Surrogate-model predictions

tetragonal ZnSiAs2(110) with a perovskite KMgH3(110) overlayer by estimated r2SCAN+rVV10 → work per unit area to separate the interface into two free surfaces 1.2 J/m²
ilmenite-type CaSnO3(0001) with a L12 ScRh3(111) overlayer by estimated r2SCAN+rVV10 (remark: this method failed a lab check: work of separation) → work per unit area to separate the interface into two free surfaces 1.3 J/m²
rhombohedral InSe(0001) with a cubic CoAl(110) overlayer by estimated r2SCAN+rVV10 (remark: this method failed a lab check: work of separation) → work per unit area to separate the interface into two free surfaces 0.8 J/m²
I4/mmm NbPd3(112) on R-3m Sb2Te2Se(0001) by estimated r2SCAN+rVV10 (remark: this method failed a lab check: work of separation) → work per unit area to separate the interface into two free surfaces 1.4 J/m²